Formula & Space group & Theory & Hole effective mass mh* [m_e] \\
\hline
Cs3Rb9Pa4Ge8Se24 & C2/m & ML-r²SCAN & 4.6 \\